Properties predicted by machine learning for real and hypothetical materials

TiMoCu (space group P4/nmm) by ML-r2SCAN meta-GGA -> absorption of a small sphere in water (700 to 1350 nm) 3.32 μm²/μm³
Mo3In (space group Pm-3n) by ML-r²SCAN+rVV10 -> net magnetic moment 0.000 μB per atom
Ca2Pd5Bi3 (space group Cmc21) by ML-r²SCAN+rVV10 -> states at Fermi level with spin-orbit coupling 0.394 per eV per atom
Zr2MnNi3 (space group P63/mmc, hexagonal) by ML-r2SCAN meta-GGA -> spin polarisation of current 5 %
La7NiIrAu2 (space group C2/m) by ML-r2SCAN meta-GGA -> rms Fermi velocity 2.56 ×10⁵ m/s
Ra3Fe2WO9 (space group P-3m1, trigonal) by ML-r2SCAN meta-GGA -> Curie Weiss temperature -725 K
Y2Pd4ZnSb3 (space group P-4m2, tetragonal) by ML-r2SCAN meta-GGA -> elastic constant (C33) 142 GPa
LuBi(YO3)2 (space group R-3, rhombohedral) by ML-r²SCAN shifted to the HSE06 gap -> efficiency of an ideal solar cell 0.5 μm thick by direct absorption 0.0 %
HoNi2Ge2 (space group I4/mmm) by ML-r2SCAN meta-GGA -> resistivity times mean free path 10.4 ×10⁻¹⁶ Ω m²
TlKFe2Cl8 (space group P-421m, tetragonal) by ML-r²SCAN+U+rVV10 shifted to the HSE06 gap -> birefringence at long wavelengths 0.0154
ordered LaAs0.5P0.5 (space group P4/mmm, tetragonal) by ML-r²SCAN+rVV10 -> Young's modulus 117 GPa
Be6Cd4Sn5Te15 (space group C2/m, monoclinic) by ML-r²SCAN+rVV10 -> distance to the next valence band 0.166 eV
Ca3GdAgW2O14 (space group Cc, monoclinic), T/K = 300 by ML-r2SCAN meta-GGA -> four phonon percent of heat carrying phonons scattering 11.2
K5GaSn2 (space group P21/m) by ML-r²SCAN shifted to the HSE06 gap -> birefringence at 589 nm 1.35
Nb12Pd3Ir (space group Pmmm) by ML-r2SCAN meta-GGA -> formation energy with spin-orbit coupling -0.25 eV/atom
Sr12YIr9C23 (space group C2/m, monoclinic) by ML-r2SCAN meta-GGA -> elastic constant (C12) 42 GPa